Neural-network predictions:

When Co₆Hf₃Mo₂Ni₁₀S₃ (P-3m1, No. 164) is calculated with ML-r2SCAN meta-GGA, the ε2^inter(2 eV) is 25.0. When Ti3C2As (P63/mmc) is calculated with ML-r2SCAN meta-GGA, the ε2^inter(2 eV) is 18.2. We ran ML-r2SCAN meta-GGA on AsAuSn₂ (P-3m1, No. 164) and found that its ε2^inter(2 eV) is 24.9. When CePd7Au4 (P-1) is calculated with ML-r2SCAN meta-GGA, the ε2^inter(2 eV) is 21.1. We ran ML-r2SCAN meta-GGA on CaNb4Ge (P-4m2) and found that its ε2^inter(2 eV) is 22.5. When Er₆GaNi₂ (Immm, No. 71) is calculated with ML-r2SCAN meta-GGA, the ε2^inter(2 eV) is 19.2. We ran ML-r2SCAN+rVV10 on CuInTe₃Ti (P-6m2, No. 187) and found that its ε2^inter(2 eV) is 14.2. When Ba₄S₉Se₃Ti₄ (Pmmn, No. 59) is calculated with ML-r2SCAN+rVV10, the ε2^inter(2 eV) is 7.8. When AlNi₁₂Pt₉Si₂ (C2/m, No. 12) is calculated with ML-r2SCAN meta-GGA, the ε2^inter(2 eV) is 21.8. We ran ML-r2SCAN meta-GGA on ordered In₂.₅Ga₀.₅Ru₂ (P4/mmm, No. 123) and found that its ε2^inter(2 eV) is 17.3. When Cu₂Ge₂MgSc (P-3m1, No. 164) is calculated with ML-r2SCAN meta-GGA, the ε2^inter(2 eV) is 18.0. We ran ML-r2SCAN meta-GGA on Al₃CeNi₇Pd₅Sn₂ (Pnma, No. 62) and found that its ε2^inter(2 eV) is 19.1. We ran ML-r2SCAN meta-GGA on BaNY (P4/mmm, No. 123) and found that its ε2^inter(2 eV) is 4.98. When HgInTe₃Ti (P2₁/m, No. 11) is calculated with ML-r2SCAN+rVV10, the ε2^inter(2 eV) is 16.9. We ran ML-r2SCAN meta-GGA on Ag₃Au₁₂Cu₃Rh₃Zn₁₇ (P-4m2, No. 115) and found that its ε2^inter(2 eV) is 10.8. We ran ML-r2SCAN meta-GGA on NaPt3Be2 (P4/mmm) and found that its ε2^inter(2 eV) is 15.5. We ran ML-r2SCAN meta-GGA on Ca₂Na₄P₃Sb₃Sn₄ (P6/mmm, No. 191) and found that its ε2^inter(2 eV) is 12.6. When CuMgZr₆ (Pm-3, No. 200) is calculated with ML-r2SCAN meta-GGA, the ε2^inter(2 eV) is 22.3. We ran ML-r2SCAN meta-GGA on AlGe₂Mn₆ (P-62m, No. 189) and found that its ε2^inter(2 eV) is 18.0. We ran ML-r2SCAN meta-GGA on BaV2Sn2Sb4 (P-3m1) and found that its ε2^inter(2 eV) is 19.3. We ran ML-r2SCAN meta-GGA on SnZn₂Zr₄ (Cmmm, No. 65) and found that its ε2^inter(2 eV) is 18.1. When Ga₄RhZn (Cmcm, No. 63) is calculated with ML-r2SCAN meta-GGA, the ε2^inter(2 eV) is 27.2. When Au₃Co₄MgO₁₂ (Im-3, No. 204) is calculated with ML-r2SCAN+U, the ε2^inter(2 eV) is 4.42. We ran ML-r2SCAN meta-GGA on Cu₄Ga₂MgSc (P4/mmm, No. 123) and found that its ε2^inter(2 eV) is 21.6.